Surrogate-model predictions

{"formula": "α-Al2O3", "case": "defect pair of carbon substituting for oxygen and iron substituting for aluminum (CO–FeAl)", "xc": "ML-HSE06", "remark": "shallow levels aren't counted", "(5+/6+) thermodynamic transition level above the valence band edge [eV]": 0.37}
{"formula": "GaP", "case": "defect pair of a gallium vacancy and an interstitial nickel atom (V_Ga–Ni_i)", "xc": "ML-HSE06", "remark": "shallow levels aren't counted", "(3-/2-) thermodynamic transition level above the valence band edge [eV]": 1.79}
{"formula": "bixbyite Y2O3", "case": "defect pair of magnesium substituting for yttrium and tin substituting for yttrium (MgY–SnY)", "xc": "estimated HSE06", "remark": "shallow levels aren't counted", "(2-/0) thermodynamic transition level above the valence band edge [eV]": 4.18}
{"formula": "InGaZnO4", "sg": "P2/m", "case": "Mg on In's site next to P on O's site, an ordered alloy", "xc": "ML-estimated HSE06", "remark": "shallow levels aren't counted", "(2+/4+) thermodynamic transition level above the valence band edge [eV]": 1.53}
{"formula": "o-HfO2", "sg": "No. 29", "case": "defect pair of boron substituting for hafnium and iron substituting for hafnium (BHf–FeHf)", "xc": "ML-HSE06", "remark": "shallow levels aren't counted", "(-/0) thermodynamic transition level above the valence band edge [eV]": 1.36}
{"formula": "β-Ga2O3", "sg": "C2/m", "case": "Te on O's site next to interstitial O", "xc": "surrogate HSE06", "remark": "shallow levels aren't counted", "(2+/3+) thermodynamic transition level above the valence band edge [eV]": 0.95}
{"formula": "h-BN", "sg": "P63/mmc", "case": "Be on B's site next to Si on N's site", "xc": "ML-predicted HSE06", "remark": "shallow levels aren't counted", "(2+/3+) thermodynamic transition level above the valence band edge [eV]": 0.78}
{"formula": "CuAu-I ordered In0.5Ga0.5As", "sg": "No. 115", "case": "defect pair of iron substituting for indium and an indium vacancy (FeIn–VIn), alloy with ordered site occupancy", "xc": "ML-estimated HSE06", "remark": "shallow levels aren't counted", "(2-/-) thermodynamic transition level above the valence band edge [eV]": 0.5}
{"formula": "4H-SiC", "sg": "P63mc", "case": "P on Si's site next to Pt on C's site", "xc": "ML-predicted HSE06", "remark": "shallow levels aren't counted", "(2+/3+) thermodynamic transition level above the valence band edge [eV]": 0.07}
{"formula": "bixbyite In2O3", "case": "defect pair of carbon substituting for oxygen and an interstitial beryllium atom (C_O–Be_i)", "xc": "ML-estimated HSE06", "remark": "shallow levels aren't counted", "(4+/6+) thermodynamic transition level above the valence band edge [eV]": 1.51}
{"formula": "HfZrO4", "sg": "Pc", "case": "Hf on O's site next to In on Hf's site, an ordered alloy", "xc": "surrogate HSE06", "remark": "shallow levels aren't counted", "(2-/-) thermodynamic transition level above the valence band edge [eV]": 4.78}
{"formula": "zinc-blende GaAs", "sg": "F-43m", "case": "Ga on As's site next to Li on Ga's site", "xc": "ML-predicted HSE06", "remark": "shallow levels aren't counted", "(2-/-) thermodynamic transition level above the valence band edge [eV]": 0.83}
{"formula": "wurtzite ZnO", "sg": "P63mc", "case": "Sc on Zn's site next to Sn on Zn's site", "xc": "ML-predicted HSE06", "remark": "shallow levels aren't counted", "(+/2+) thermodynamic transition level above the valence band edge [eV]": 2.03}
{"formula": "hafnon (HfSiO4)", "case": "defect pair of a silicon vacancy and an interstitial manganese atom (V_Si–Mn_i)", "xc": "surrogate HSE06", "remark": "shallow levels aren't counted", "(2+/3+) thermodynamic transition level above the valence band edge [eV]": 1.46}
{"formula": "wurtzite AlN", "sg": "P63mc", "case": "Fe on Al's site next to O on N's site", "xc": "estimated HSE06", "remark": "shallow levels aren't counted", "(0/+) thermodynamic transition level above the valence band edge [eV]": 2.34}
{"formula": "beta-Si3N4", "case": "defect pair of selenium substituting for nitrogen and an interstitial sodium atom (Se_N–Na_i)", "xc": "ML-estimated HSE06", "remark": "shallow levels aren't counted", "(0/2+) thermodynamic transition level above the valence band edge [eV]": 3.57}
{"formula": "2H-WSe2", "case": "defect pair of beryllium substituting for tungsten and a selenium vacancy (BeW–VSe)", "xc": "surrogate HSE06", "remark": "shallow levels aren't counted", "(3-/2-) thermodynamic transition level above the valence band edge [eV]": 1.11}
{"formula": "wurtzite GaN", "sg": "P63mc", "case": "Be on Ga's site next to Sr on Ga's site", "xc": "ML-predicted HSE06", "remark": "shallow levels aren't counted", "(-/0) thermodynamic transition level above the valence band edge [eV]": 0.86}
{"formula": "Cu2O", "sg": "No. 224", "case": "defect pair of antimony substituting for copper and tin substituting for copper (SbCu–SnCu)", "xc": "ML-predicted HSE06", "remark": "shallow levels aren't counted", "(2+/3+) thermodynamic transition level above the valence band edge [eV]": 0.34}
{"formula": "cubic CeO2", "case": "defect pair of carbon substituting for cerium and an interstitial nitrogen atom (C_Ce–N_i)", "xc": "ML-estimated HSE06", "remark": "shallow levels aren't counted", "(+/2+) thermodynamic transition level above the valence band edge [eV]": 1.82}
{"formula": "monoclinic ZrO2", "sg": "P21/c", "case": "B on Zr's site next to interstitial Ni", "xc": "estimated HSE06", "remark": "shallow levels aren't counted", "(2-/-) thermodynamic transition level above the valence band edge [eV]": 4.91}
{"formula": "Ge", "case": "defect pair of substitutional bismuth and substitutional tellurium (BiGe–TeGe)", "xc": "ML-HSE06", "remark": "shallow levels aren't counted", "(+/3+) thermodynamic transition level above the valence band edge [eV]": 0.24}
{"formula": "zinc blende Si0.5Ge0.5", "case": "defect pair of iodine substituting for silicon and an interstitial nitrogen atom (I_Si–N_i), alloy with ordered site occupancy", "xc": "surrogate HSE06", "remark": "shallow levels aren't counted", "(0/2+) thermodynamic transition level above the valence band edge [eV]": 0.53}
{"formula": "α-quartz SiO2", "sg": "No. 154", "case": "defect pair of niobium substituting for silicon and an interstitial hydrogen atom (Nb_Si–H_i)", "xc": "surrogate HSE06", "remark": "shallow levels aren't counted", "(-/0) thermodynamic transition level above the valence band edge [eV]": 5.96}